Machine-learning estimates for materials that may not exist.

ML-DFT-r2SCAN run on Au2ZrAsP (P312, no. 149) finished: ΔEf = -0.51 eV/atom